Estimated by a model fitted to DFT

| Crystal | Theory | Remark | Interfacial work of separation [J m⁻²] |
|---|---|---|---|
| CaMg2Bi2(10-11) on top of CdF2(110) | ML-r2SCAN+rVV10 | - | 1.27 |
| TaSb2(001) on top of AgCuS(100) | ML-r2SCAN+rVV10 | this method failed a lab check: work of separation | 1.93 |
| HoMg(100) on top of YZn(100) | ML-r2SCAN+rVV10 | - | 2.42 |
| InTe(111) on top of RbLaO2(10-14) | ML-r2SCAN+rVV10 | this method failed a lab check: work of separation | 0.52 |
| Ba2Nb5O9(001) on top of MoN(10-10) | ML-r2SCAN+rVV10 | - | 2.14 |
| V(111) on top of Hf(0001) | ML-r2SCAN+rVV10 | - | 4.14 |
| Im-3m Na(110) on F-43m CuI(100) | ML-r2SCAN+rVV10 | this method failed a lab check: work of separation | 0.38 |
| Zr5Te4(110) on top of Ir2Si(100) | ML-r2SCAN+rVV10 | - | 2.77 |
| TiAl(101) on ZnWO4(010) (wolframite structure) | ML-r2SCAN+rVV10 | this method failed a lab check: a work of adhesion's change between two substrates | 2 |
| PrHg(110) on top of Ru(0001) | ML-r2SCAN+rVV10 | - | 3.3 |
| Ti3AlN(100) on top of InAs(110) | ML-r2SCAN+rVV10 | this method failed a lab check: work of separation | 1.61 |
| I4/mmm TiGa3(112) on Im-3m Nb(110) | ML-r2SCAN+rVV10 | - | 3.69 |
| Cmcm HfGe2(010) on Pm-3m ZrRh3(100) | ML-r2SCAN+rVV10 | - | 4.32 |
| Mo5Si3(110) on top of Sb(01-15) | ML-r2SCAN+rVV10 | - | 2.27 |
| tetragonal BaTiO3(110) on top of TbNiSb(110) | ML-r2SCAN+rVV10 | - | 1.51 |
| In(001) on top of MoP2(111) | ML-r2SCAN+rVV10 | - | 1.58 |
| Pt2B(0001) on top of BaAg5(0001) | ML-r2SCAN+rVV10 | - | 2.8 |
| HoHg(110) on top of polar orthorhombic ZrO2(110) | ML-r2SCAN+rVV10 | this method failed a lab check: work of separation | 2.56 |
| cubic TaN(100) on top of K2HgO2(001) | ML-r2SCAN+rVV10 | this method failed a lab check: work of separation | 0.48 |
| P63/mmc Dy(10-10) on P63/mmc BN(0001) | ML-r2SCAN+rVV10 | this method failed a lab check: work of separation | 0.73 |
| P63/mmc Sm(0001) on Pm-3m TmIn3(100) | ML-r2SCAN+rVV10 | - | 2.31 |
| P-3m1 TiTe2(0001) on F-43m BP(110) | ML-r2SCAN+rVV10 | this method failed a lab check: work of separation | 0.32 |
| CaNb2O6(100) on top of GaAs(110) | ML-r2SCAN+rVV10 | - | 0.42 |
| AlGaN2(010) [wurtzite (10-10)] on top of polar orthorhombic ZrO2(100) | ML-r2SCAN+rVV10 | - | 1.77 |
| Ba3SiO5(001) on top of NdAlO3(01-12) | ML-r2SCAN+rVV10 | - | 2.34 |
| YbPd(110) on top of ZnF2(101) | ML-r2SCAN+rVV10 | this method failed a lab check: work of separation | 1.46 |
| Nb3Te(111) on top of TiSe2(0001) | ML-r2SCAN+rVV10 | - | 2.01 |
| PrHg(110) on top of Ni3P(110) | ML-r2SCAN+rVV10 | - | 2.5 |
| GaAs(110) on top of CaGeN2(001) | ML-r2SCAN+rVV10 | - | 1.18 |
| TiAl3(001) on top of Fe(100) | ML-r2SCAN+rVV10 | - | 4.31 |
| Zr3Te(100) on top of Ba2NF(10-14) | ML-r2SCAN+rVV10 | this method failed a lab check: work of separation | 1.59 |
| Fm-3m ZrC(100) on Pm-3m SmRh(111) | ML-r2SCAN+rVV10 | - | 2.77 |